Formula & Theory & Areal energy density of the interface [J m⁻²] \\
\hline
Pt2Si contact to AlGaN2(0001) & ML-r²SCAN & 1.39 \\
WP2 contact to ZnTe(110) & ML-r²SCAN & 1.59 \\
CoSi2 contact to ZnO(10-10) & ML-r²SCAN & 0.44 \\
TaAl3 on 3C-SiC(110) & ML-r²SCAN & 2.51 \\
Ti5Si3 contact to ZnO(000-1) & ML-r²SCAN & -2.13 \\
FeSn contact to InAs(100) & ML-r²SCAN & 1.20 \\
TiZn3 contact to Si(111), with interfacial Sb & ML-r²SCAN & 0.65 \\
MoP contact to InAlAs2(110) & ML-r²SCAN & 1.38 \\
VSi2 contact to AlGaN2(10-10) & ML-r²SCAN & 2.07 \\
Ag3Sn on diamond(001) & ML-r²SCAN & 4.59 \\
NbGe2 on β-Ga2O3(100) & ML-r²SCAN & 1.60 \\
VPt3 on BP(001) & ML-r²SCAN & 1.03 \\
Pd2Si on diamond(110) & ML-r²SCAN & 4.64 \\
TiPt8 contact to CdZnTe2(110) & ML-r²SCAN & 0.69 \\
Y3Si5 contact to 4H-SiC(000-1) & ML-r²SCAN & 1.61 \\
MgRh on AlGaN2(10-10) & ML-r²SCAN & 1.49 \\
RhSn contact to β-Ga2O3(-201) & ML-r²SCAN & 1.36 \\
CuS on Si(001), with segregated Ca & ML-r²SCAN & -0.30 \\
AuGa contact to N-terminated diamond(100) & ML-r²SCAN & 3.39 \\
Ni4B3 contact to O-terminated diamond(100) & ML-r²SCAN & -1.10 \\
TaIr3 on InP(110) & ML-r²SCAN & 1.13 \\
ZrSi2 contact to Ga2AsSb(110) & ML-r²SCAN & 0.57 \\
HfSi2 contact to N-terminated diamond(111) & ML-r²SCAN & 3.90 \\
Ni2Ga3 contact to Si(110), with interfacial Au & ML-r²SCAN & 0.85 \\
Hf5Si3 contact to ZnO(0001) & ML-r²SCAN & -3.02 \\
Ti3SiC2 contact to 4H-SiC(000-1) & ML-r²SCAN & 0.32 \\
Ag3Sb contact to GaP(110) & ML-r²SCAN & 0.80 \\
Mo3Os contact to 4H-SiC(000-1) & ML-r²SCAN & 1.80 \\
RuSb contact to GaSb(100) & ML-r²SCAN & 0.59 \\
Mg2Er contact to Ge(100) & ML-r²SCAN & -1.00 \\
Cu2As contact to In2AsP(110) & ML-r²SCAN & 0.45 \\
TiIr3 on CdZnTe2(001) & ML-r²SCAN & 1.09 \\